compound, functional, remark, formation energy [eV/atom]
a-Ge₆Sb₆₁Te₃₃, ML-r²SCAN+rVV10, a learned potential made the glass, 0.07
a-As₁₃Ge₁Se₂₈Te₅₈, ML-r²SCAN+rVV10, a learned potential made the glass, 0.08
"a-Al₂O₃-SrO-TiO₂ (27.3 mol% SrO and 21.2 mol% TiO₂, balance Al₂O₃)", ML-r²SCAN+rVV10, a learned potential made the glass, -3.28
amorphous Mo56Co34B10, ML-r2SCAN, a learned potential made the glass, 0.19